compound; symmetry; case; functional; remark; result
6H-SiC (0001)/erbium interface; -; -; ML-r²SCAN with HSE06 band edges; "this method failed a lab check; 4f levels left out"; n-type barrier height 0.99 eV
KNa₃CrPF₁₄; P3̄m1; -; ML-DFT-r2SCAN; -; hole eff. mass 31.2 m0
Sr₂ZrNbO₆; P2₁/c; neutral O vacancy (V_O), oxygen chemical potential at its upper limit; ML-DFT-r2SCAN; -; E_form 6.62 eV
La₂SF₄; P4₂/mnm; -; ML-DFT-r2SCAN; -; me* 3.5 m0
nickel disilicide (111)/ML bismuth oxybromide; -; -; ML-r²SCAN+rVV10; -; Wad (unrelaxed) 0.27 J m-2
Ba6PdPt2W6N3; P2221; (021) surface; ML-DFT (LDA); -; work function Φ 2.60 eV
La₂NHCl₂; Ibam; substitutional S impurity at the Cl site (S_Cl); an ML model of the study of a defect (r²SCAN, against HSE06's band edges); further charges may be stable; defect formation energy (DFE) with EF at the center of the band gap, under defect-favoring growth conditions 1.09 eV
R-3m B13C2(01-15) on P4/mmm Sr2Nb5O9(001); -; -; ML-r²SCAN+rVV10; this method failed a lab check; work of separation 2.32 J m-2
silicon carbide (110) [F4̄3m]/barium orthoplumbate (110) junction, lattice match 2; -; -; ML-r²SCAN+rVV10; this method failed a lab check; work of separation 2.46 J m-2
P63/mmc CuAlO2(10-10) on F-43m TiPtSn(100); -; -; ML-r²SCAN+rVV10 with HSE06 band edges; -; valence-band edge of CuAlO₂ above that of TiPtSn -1.70 eV
RbInAs₂O₇; P1̄; -; ML-DFT-r2SCAN; -; hole eff. mass 8.9 m0
TiPtZn₂; Fm3̄m; (110) slab; ML-DFT-r2SCAN; -; surface energy per unit area 1.54 J m-2
molybdenum monocarbide (101̄0) (tungsten carbide type) with a cobalt (0001) overlayer; -; -; ML-r²SCAN+rVV10; this method failed a lab check; work of separation 4.81 J m-2
K2PrBr5; Pnma; -; ML-r²SCAN+rVV10; -; hole eff. mass 3.9 m0
strontium stannate (001) (orthorhombic perovskite type) with a beryllium (0001) overlayer; -; -; ML-r²SCAN+rVV10; this method failed a lab check; work of separation 2.35 J m-2
YSrAu4; F-43m; (210) surface; ML-DFT-r2SCAN; -; surface energy per unit area 0.90 J m-2
Sc2Ta6Nb3Ir3W4; C2; (001) surface; ML-RPBE; -; energy of adsorption of CO (GGA-RPBE) -2.60 eV
Cr3N; Pm-3n; (100) surface; ML-DFT-r2SCAN; -; work function Φ 4.00 eV
As₁₈H₁₈S₄; P2₁/c; -; ML-r²SCAN+rVV10; -; predicted band gap 2.57 eV
indium arsenide (110)/LaIr₂ interface; -; -; ML-r²SCAN with HSE06 band edges; this method failed a lab check; n-type barrier height -0.51 eV
Se₀.₆₇Sb₀.₁₇Ge₀.₁₆ glass; -; -; ML-r²SCAN+D3; a learned potential made the glass; per-atom formation energy -0.16 eV/atom
Zr₃B₆Mo₁₄PdF₄; I4mm; -; ML-DFT-r2SCAN; -; incompressibility 219 GPa
Sr₂LaNbN₄; Pmn2₁; N vacancy (V_N); ML-DFT-HSE06; further charges may be stable; (0/-) thermodynamic transition level above the valence band edge 2.79 eV
Hf₄BN₂; Imma; -; ML-DFT-r2SCAN; -; incompressibility 206 GPa
C₁₄H₁₂O₄Sc; Cc; -; ML-r²SCAN+rVV10; -; hole eff. mass 12.0 m0
V₂NiPd; Pm; -; ML-DFT-r2SCAN; -; plasma frequency 3.20 eV
CaSnTe₄S₁₂; I4/m; -; ML-r²SCAN+rVV10; -; hole eff. mass 1.67 m0
BaScAlGaPo₂; Pbam; -; ML-DFT-r2SCAN; -; incompressibility 34.3 GPa
Ra₂FeWO₆; I4/mmm; -; ML-r²SCAN+U; -; rigidity modulus 60 GPa
silver antimony selenide (AgSbSe₂); I4̄2d; neutral Ag vacancy (V_Ag), silver chemical potential at its upper limit; ML-r²SCAN+rVV10; -; E_form 0.22 eV
Si₀.₄₄Al₀.₃₆P₀.₂O₁.₉₂ glass; -; -; ML-r²SCAN+rVV10; a learned potential made the glass; density (d) 2.41 g cm⁻³
Al₀.₆₆Si₀.₂₆Sc₀.₀₈O₁.₆₃ glass; -; -; ML-DFT-HSE06; a learned potential made the glass; predicted gap with tail states 5.54 eV